Formula	Functional	Remark	Estimated Eg (Tauc) [eV]
amorphous Sn31W27Te25In17 oxide	ML-r2SCAN with HSE06's shift	a learned potential made the glass; this method failed a lab check	3.69
amorphous Ge–As–Se (16 at.% Ge, 14 at.% As and 70 at.% Se)	ML-r2SCAN with HSE06's shift	a learned potential made the glass; this method failed a lab check	1.73
amorphous Si-Nb-O-N (cation ratio Si:Nb = 77:23, N/(N+O) = 0.3)	ML-r2SCAN with HSE06's shift	a learned potential made the glass; this method failed a lab check	3.60
amorphous Si-Na-Al-O-N (cation ratio Si:Na:Al = 79:16:5, N/(N+O) = 0.67)	ML-r2SCAN with HSE06's shift	a learned potential made the glass; this method failed a lab check	4.82